Machine-learning estimates, not calculations

ML-estimated DFT (r2SCAN) gives interstitial calcium diffusion in silicon carbide (F-43m) (3C, 2+ charge state) a migration barrier of 2.26 eV. estimated hybrid DFT (HSE06) predicts that Si on Hf's site next to interstitial Cr in HfO2 (Pca21) has a binding energy E_b (Si(Hf)^-1 + Cr(i)^0 -> (Si(Hf)-Cr(i))^-1, isolated defects minus complex) of 1.42 eV.